Machine-learning estimates, not calculations

film of Nb2AlC (0001) on GaAs (111)B; estimated r2SCAN+rVV10 (remark: this method failed a lab check: work of separation); ideal work of separation (W_sep): 3.64 J/m2